Calculated results with some random noise added

diamond-cubic Ge, complex of a substitutional N atom and a substitutional Ga atom by approximate DFT-HSE06 → binding energy (positive = bound) for neutral pair from neutral constituents 1.29 eV
alpha-quartz O$_{2}$Si, complex of Ge at the Si position and C at the Si position by approximate DFT-HSE06 → binding energy (positive = bound) for Fermi level at the valence band maximum 0.03 eV